Approximate values from a learned model for real and hypothetical materials (not first-principles results):

formula	symmetry	functional	remark	result
Na6Ni4Bi2Te3O24	P21/c	ML-hybrid DFT (HSE06)	-	electronic dielectric constant 4.24
a-In-Sn-Ga-Ge-O (cation ratio In:Sn:Ga:Ge = 45:25:24:6)	-	ML-r2SCAN+rVV10	a learned potential made the glass	energy of formation from the elements -1.82 eV per atom